A fitted model's guesses (not calculations):

[ML-r2SCAN+rVV10] amorphous silver-germanium-antimony-tellurium (8 at.% Ag, 20 at.% Ge, 26 at.% Sb and 46 at.% Te) (remark: a learned potential made the glass): E_form = 0.06 eV/atom